Output of a DFT surrogate for known or invented materials (not first-principles results):

nitrogen in titanium at 800 K
functional: ML-r²SCAN
GB segregation free energy: -0.05 eV

film of ScZn on AlP (001)
functional: ML-r2SCAN with HSE06 band edges
remark: this method failed a lab check
electron Schottky barrier: 0.29 eV